These calculated values have been blurred a little, so none is exact

Crystal; Symmetry; System; Functional; Remark; Result
diamond cubic Si; No. 227; Si-Au pair (Si(i)–Au(Si)); approximate HSE; Au_Si–Si_i(0) has rearranged away from the named sites; binding energy (positive if they attract) (between neutral defects) 3.17 eV
baddeleyite (ZrO2); -; Mg-Ca pair (Mg(Zr)–Ca(Zr)); approximate HSE; -; binding energy (positive if they attract) (Fermi level at mid-gap) -0.6 eV
zinc-blende InP; -; Zn-Zn pair (Zn(In)–Zn(In)); approximate HSE; the host may rearrange around Zn_In–Zn_In(0); transition level above valence band (0/-2) 0.36 eV
wurtzite AlN; No. 186; Si-B pair (Si(Al)–B(Al)); approximate HSE; -; binding energy (positive if they attract) (B_Al(+1) + Si_Al(+1) → B_Al–Si_Al(+2)) -0.59 eV
orthorhombic TiSi2; No. 70; vacancy-assisted diffusion of substitutional Ta on Ti sites, C54; approximate r²SCAN; -; migration barrier (in all three dimensions) 4.46 eV
zinc-blende ZnSe; -; In-Cl pair (In(Zn)–Cl(Se)); approximate HSE; -; binding energy (positive if they attract) (Fermi level at mid-gap) -0.89 eV
monoclinic HfO2; P21/c; Ba on Hf's site next to F on O's site; approximate HSE; -; binding energy (positive if they attract) (Ba_Hf(-2) + F_O(-1) → Ba_Hf–F_O(-3)) 0.78 eV
cubic GaSb; No. 216; diffusion of interstitial Si, zinc-blende, +2 charge state; approximate r²SCAN; -; migration barrier (in all three dimensions) 1.37 eV